Surrogate-model predictions

Crystal & Space group & System & Theory & Remark & Result \\
\hline
zinc-blende InP & - & phosphorus in place of one indium atom beside molybdenum in place of one indium atom & ML-estimated HSE06 & - & binding energy (positive if they attract) (Mo_In(+1) + P_In(+1) → Mo_In–P_In(+2)) 0.25 eV \\
ZrO2 & P42/nmc & Fe interstitial with charge +3, tetragonal & surrogate r2SCAN & - & hopping barrier for long-range diffusion 2.21 eV \\
anatase TiO2 & - & single Lu atom replacing Ti with one Sr atom in place of a host Ti atom as its nearest neighbour & ML-estimated HSE06 & shallow levels aren't counted & location of ε(-1/-3) above the valence band edge 1.51 eV \\
zinc-blende GaAs & F$\bar{4}$3m & defect pair of a zinc-on-gallium substitution and vanadium in an interstitial position & surrogate HSE06 & shallow levels aren't counted & donor ionization energy (0/+1) 0.58 eV \\
SiC & - & Co substituting Si and migrating via a Si vacancy in the +3 charge state, 4H & ML-predicted r2SCAN & - & kinetic barrier to long-range diffusion 5.49 eV \\
α-Al2O3 & - & C_Al-Cl_i pair & surrogate HSE06 & shallow levels aren't counted & transition level above valence band (+1/0) 3.02 eV \\
wurtzite BeO & - & Cl_O with a neighbouring V_O [+3] & surrogate HSE06 & - & energy barrier for diffusion (excluding formation) 2.68 eV \\
2H-MoS2 & P63/mmc & complex of a N_S substitution and Sr replacing a Mo atom & ML-HSE06 & - & binding energy of the complex formed via N_S(-1) + Sr_Mo(-2) → N_S–Sr_Mo(-3) -0.48 eV \\
C & Fd-3m & interstitial Cr atom in charge state +2, diamond-cubic & surrogate HSE06 & - & hopping barrier for long-range diffusion 2.42 eV \\
α-quartz SiO2 & P3221 & nearest-neighbor pair of substitutional calcium on the silicon sublattice and aluminum replacing a silicon atom & ML-estimated HSE06 & shallow levels aren't counted & position of the -2/-3 level above the VBM 4.78 eV \\
silicon & - & Mn interstitial beside Se substituting for Si & estimated HSE06 & - & binding energy (positive if they attract) (Se_Si(0) + Mn_i(0) → Se_Si–Mn_i(0)) 1.05 eV \\
ZnTe & F-43m & As(Zn) diffusing via V(Zn) in charge state -2, zinc-blende & estimated r2SCAN & - & rate-limiting migration barrier 1.6 eV \\
wurtzite ZnO & P63mc & Ga on the Zn site paired with an extra, interstitial Li atom & ML-HSE06 & - & binding energy for Ga_Zn(+1) + Li_i(+1) → Ga_Zn–Li_i(+2) -0.56 eV \\
zircon, ZrSiO4 & - & Ga_Zr-Ta_Zr complex & estimated HSE06 & - & binding energy (positive if they attract) (between neutral defects) 4.82 eV \\
tungstenite (WS2) & P63/mmc & 1NN complex of the Si_W substitutional defect with a vacant W site & surrogate HSE06 & - & binding energy of the pair in charge state -2 0.6 eV \\
hexagonal BN & - & P_N substitutional defect directly beside the C-on-N substitution & ML-estimated HSE06 & - & neutral binding energy 0.25 eV \\
hexagonal La2O3 & - & Ba on La's site next to Br on O's site & surrogate HSE06 & shallow levels aren't counted & (+3/+2) level measured from the valence band maximum 0.38 eV \\
CdTe & F-43m & interstitial Ge atom carrying total charge +2, zinc-blende & estimated HSE06 & - & energy barrier for diffusion (excluding formation) 0.87 eV \\
β-Ga2O3 & - & boron on the gallium site paired with iron replacing a gallium atom & surrogate HSE06 & shallow levels aren't counted & transition level above valence band (0/-1) 3.69 eV \\
orthorhombic Si2N2O & - & one Mn atom in place of a host Si atom and the V_Si defect on neighbouring sites & ML-predicted HSE06 & shallow levels aren't counted & ε(-3/-4) referenced to the valence band edge 4.5 eV \\
monoclinic HfO2 & P21/c & Ca substituting for Hf directly beside substitutional Li on the Hf site & ML-predicted HSE06 & - & energy released by the reaction Ca_Hf(-2) + Li_Hf(-3) → Ca_Hf–Li_Hf(-5) -1.05 eV \\
2H-AlN & - & Sc_Al substitution beside a Mg_Al substitution & surrogate HSE06 & - & binding energy of the pair in charge state -1 0 eV \\
WSe2 & P63/mmc & B on interstitial sites, q = +1, bulk 2H & surrogate r2SCAN & - & migration enthalpy 1.12 eV \\
crystalline InGaZnO4, with Ga and Zn ordered in rows & - & single Mg atom replacing In directly beside O occupying one Zn site & surrogate HSE06 & - & reaction energy gain for Mg_In(-1) + O_Zn(+1) → Mg_In–O_Zn(0) 0.58 eV \\
bixbyite In2O3 & Ia-3 & Nb substituting for In paired with an O atom at an interstitial site & surrogate HSE06 & shallow levels aren't counted & transition level above valence band (+2/0) 1.63 eV \\
diamond-cubic Ge & Fd-3m & complex of substitutional Ga on the Ge sublattice and Zn replacing a Ge atom & estimated HSE06 & shallow levels aren't counted & transition level above valence band (-2/-3) 0.5 eV \\
β-Si3N4 & P63/m & nearest-neighbour configuration of a vacancy left by a missing N atom and a vacancy on the Si sublattice & ML-predicted HSE06 & - & stabilization energy of the pair in v_N(+1) + v_Si(0) + h⁺ → v_N–v_Si(+2) 3.88 eV \\
Hf0.5Zr0.5O2 in hafnia's polar orthorhombic form, with Hf and Zr in alternate (001) planes & - & Ag_Hf-Sc_Hf complex & estimated HSE06 & - & defect-pair binding energy for Ag_Hf(0) + Sc_Hf(0) → Ag_Hf–Sc_Hf(0) 0.82 eV \\
alpha-quartz GeO2 & P3121 & Hf-on-Ge substitution as a nearest neighbour of one Ti atom in place of a host Ge atom & surrogate HSE06 & - & binding energy (positive if they attract) (Hf_Ge(0) + Ti_Ge(0) → Hf_Ge–Ti_Ge(0)) 0.05 eV \\
LaAlO3 & R-3c & W interstitial with charge +6, rhombohedral & ML-estimated r2SCAN & - & kinetic barrier to long-range diffusion 3.78 eV \\
Sc2O3 & Ia-3 & interstitial Ni carrying total charge +1, bixbyite & ML-predicted r2SCAN & - & hopping barrier for long-range diffusion 1.08 eV \\
cubic ZnS & - & Na substituting for Zn next to substitutional Na on the Zn site & ML-predicted HSE06 & - & binding energy (positive if they attract) (Na_Zn(-1) + Na_Zn(-1) → Na_Zn–Na_Zn(-2)) -0.48 eV \\